Neural-network predictions for possibly hypothetical materials:

Ga0.9Al0.1O1.95/Si3Ge by ML-r²SCAN with hybrid band edges (remark: a learned potential made the glass; this method failed a lab check) -> electron barrier -0.2 eV
In2SiTe5 [No. 5], (001) facet by ML-r²SCAN+rVV10 -> surface energy 0.3 J/m²
Bi2In3Ir4Li9O18 [No. 14] by ML-DFT-r2SCAN -> mean electron mass 1.0 electron masses
I-42d MgGeAs2(101) on R-3c GaF3(11-20) by ML-r²SCAN+rVV10 with HSE06 band edges -> valence offset (film less substrate) 6.0 eV
Ge5Na2S5Se3 [No. 8] by ML-DFT-r2SCAN -> estimated band gap 1.7 eV
non-crystalline In2O3–SiO2–GeO2–Y2O3 (25.3 mol% In2O3, 48 mol% SiO2, 18.7 mol% GeO2, 8 mol% Y2O3) by ML-r²SCAN+rVV10 (remark: a learned potential made the glass) -> density 4.7 g/cm³
non-crystalline Y2O3–La2O3–SiO2 (44.3 mol% Y2O3, 19.7 mol% La2O3, 36.1 mol% SiO2) by ML-DFT-r2SCAN (remark: a learned potential made the glass) -> estimated gap with tail states 4.3 eV
In2CuSi4 [Cmcm] by ML-DFT-r2SCAN -> resistivity at 300 K 24 μΩ cm
Au, dilute As solute by ML-DFT-r2SCAN -> heat of solution from its element 0.9 eV
MoSeO [P63mc], N on O's site, in the growth that favours it most by ML-r²SCAN+rVV10 with HSE06 band edges (remark: further charges may be stable) -> formation energy with Fermi level in mid gap 0.6 eV
Au(100) on top of Ba2ZnO3(001) by ML-r²SCAN+rVV10 with HSE06 band edges (remark: this method failed a lab check) -> electron barrier 2.4 eV
AlSb/InGaAs (In fraction 0.9375) heterojunction grown on GaSb(001) by ML-HSE06 + SOC (remark: this method failed a lab check) -> hole barrier from the first layer into the second 0.2 eV
F6Fe2Rb [No. 43] by ML-DFT-HSE06 -> electronic permittivity 2.4
BCsP2Rb2 [No. 15] by ML-r²SCAN+rVV10 -> mean electron mass 0.7 electron masses
NaLa4S5 [I4/m], (001) surface by ML-DFT-r2SCAN -> work function 2.0 eV
I4/mmm La2BiO2(101) on F-43m CdTe(110) by ML-r²SCAN+rVV10 (remark: this method failed a lab check) -> work of separation 0.7 J/m²